non-crystalline SiLaAlOx (Si:La:Al = 41:37:22); ML-r2SCAN (remark: a learned potential made the glass); predicted band gap E_g including band-tail states 4.45 eV
non-crystalline Si–As–Sb–Te–Se (16 at.% Si, 13 at.% As, 13 at.% Sb, 20 at.% Te and 38 at.% Se); ML-r2SCAN+D3 (remark: a learned potential made the glass); predicted electronic band gap ignoring tail states 1.58 eV
amorphous Al61Zr30Sb9 oxide; ML-HSE06 (remark: a learned potential made the glass); predicted band gap E_g including band-tail states 4.88 eV
amorphous Mg50Si50 oxynitride with 24% N; ML-HSE06 (remark: a learned potential made the glass); predicted band gap E_g including band-tail states 4.27 eV